| compound | functional | remark | valence-band edge of In0.125Ga0.875N above that of In0.0625Ga0.9375N [eV] |
|---|---|---|---|
| In0.125Ga0.875N/In0.0625Ga0.9375N heterostructure grown on GaN(0001) | ML-HSE06 + SOC | this method failed a lab check | 0.09 |